Estimates from a network trained on simulations for possibly hypothetical materials (not calculations):

compound & symmetry & method & remark & result \\
\hline
B12Hg2Sc3Ti4(0001) & R-3m & an ML model of the study of adsorption in HSE06 (starting from r²SCAN's structures) & - & E_ad of O using HSE06 2.37 eV \\
Si(111) covered by Fe3Si, with Er segregation & - & ML-DFT (r2SCAN) & - & energy per unit interface area 1.02 J/m² \\
P42/mnm RuO2(100) grown on I4/mmm Ca4Sb2O(001) & - & ML-r²SCAN+rVV10 & this method failed a lab check & W_sep 1.52 J/m² \\
GaNH3F3 bilayer & - & ML-r²SCAN+rVV10 & this method failed a lab check & work of separation W_sep 0.538 J/m² \\
AlCs2NaSb2 & Ibam & ML-r²SCAN+rVV10 & - & estimated E_gap 1.40 eV \\
C14H16NiO2As2V4 & P-1 & ML-r²SCAN+rVV10 & - & effective mass (holes) 12.2 m0 \\
Si(111) covered by Nb3Rh, with Ge segregation & - & ML-r²SCAN with HSE06 band edges & this method failed a lab check & φ_Bn 0.45 eV \\
Zn(0001)/4H-type SiC(11−20) & - & ML-r²SCAN+rVV10 & this method failed a lab check & W_sep 1.59 J/m² \\
ThV5PSe5 & P4/nmm & ML-r²SCAN+rVV10 & - & average linear thermal expansion coefficient at room temperature 10.9 10⁻⁶/K \\
Pd2PtCu & Cmmm & ML-DFT (r2SCAN) & - & bulk modulus 205 GPa \\
SiGe (Ge content 37.5%)/Si0.5625Ge0.3125Sn0.125 heterojunction, coherently strained to (001)-oriented Ge & - & ML-HSE06 with spin–orbit coupling & this method failed a lab check & barrier height for holes going from Si0.625Ge0.375 to Si0.5625Ge0.3125Sn0.125 -0.07 eV \\
Ni2Se5Sr4 & P2/m & ML-DFT (r2SCAN) & - & estimated E_gap 0.00 eV \\
F-43m AlAs(110) on C2/m Gd3BiO3(100) & - & ML-r²SCAN+rVV10 & this method failed a lab check & W_sep 1.04 J/m² \\
amorphous Ba0.6B0.4O0.73N0.31 on 4H-SiC & - & ML-r²SCAN with hybrid band edges & a learned potential made the glass; this method failed a lab check & ΔE_c (Ba0.6B0.4O0.73N0.31 minus 4H-SiC) -0.08 eV \\
amorphous antimony-tellurium-selenium (47 at.% Sb, 21 at.% Te and 32 at.% Se) & - & ML-r²SCAN with HSE06's shift & a learned potential made the glass; this method failed a lab check & estimated Tauc band gap 0.78 eV \\
Ge2N2O & I4/mmm & ML-DFT (r2SCAN) & - & effective mass (holes) 1.32 m0 \\